IrTe2/Ge(100) by ML-r2SCAN -> specific interfacial energy 0.6 J m-2